These calculated values have been blurred a little, so none is exact.

The approximate DFT-HSE06 number for the binding energy (positive if they attract) (Fermi level at the conduction band's bottom) of a defect pair of a substitutional S impurity and a substitutional B impurity in diamond cubic Si (Fd-3m) is 0.54 eV.
Within approximate PBE0, the binding energy (positive if they attract) (v_O(0) + v_Zr(-4) → v_O–v_Zr(-4)) for a zirconium–oxygen divacancy in zircon (ZrSiO4) (remark: v_O–v_Zr(-4) may not be converged; v_Zr(-4) may not be converged) comes to about 1.11 eV.
The binding energy (positive if they attract) (O_N(-1) + v_N(-1) → O_N–v_N(-2)) for O on N's site next to a vacancy of N in beta-Si3N4 (P63/m) (remark: O_N–v_N(-2) has rearranged away from the named sites; the host may rearrange around O_N(-1)), according to approximate DFT-HSE06, is about 0.8 eV.
The approximate DFT-r2SCAN prediction for the binding energy (positive if they attract) (N_O(+1) + P_Si(+1) → N_O–P_Si(+2)) of a defect pair of a P-for-Si substitution and a N-for-O substitution in ZrSiO4 (I4_1/amd) is about -0.5 eV.
The approximate DFT-r2SCAN prediction for the binding energy (positive if they attract) (Ba_Hf(0) + In_Hf(-1) → Ba_Hf–In_Hf(-1)) of a defect pair of an In-for-Hf substitution and a Ba-for-Hf substitution in m-HfO2 (remark: the host may rearrange around Ba_Hf–In_Hf(-1); the host may rearrange around Ba_Hf(0)) is about 0.9 eV.
The value we adopt for the approximate DFT-HSE06 binding energy (positive if they attract) (Fermi level at mid-gap) of a defect pair of a substitutional Te impurity and a substitutional Te impurity in diamond cubic Si is 0.78 eV.
Turning to a defect pair of an As monovacancy and a Se-for-As substitution in zincblende GaAs (remark: the host may rearrange around Se_As–v_As(0); Se_As–v_As can rearrange into a lower defect; v_As can rearrange into a lower defect), the approximate DFT-HSE06 binding energy (positive if they attract) (Se_As(+1) + v_As(-1) → Se_As–v_As(0)) amounts to about 0.9 eV.
In this work, the binding energy (positive if they attract) (C_O(+4) + Ti_Ga(+1) → C_O–Ti_Ga(+5)) for a defect pair of a Ti-for-Ga substitution and a C-for-O substitution in beta-Ga2O3 (C2/m) (remark: the host may rearrange around C_O–Ti_Ga(+5); C_O–Ti_Ga(+5) may not be converged) at the approximate PBE0 level is about -1.3 eV.
Method: approximate DFT-r2SCAN; property: binding energy (positive if they attract) (Ge_Al(+1) + Ge_Al(+1) → Ge_Al–Ge_Al(+2)); structure: a defect pair of a Ge-for-Al substitution and a Ge-for-Al substitution in wurtzite AlN (P6_3mc); value: -0.60 eV.
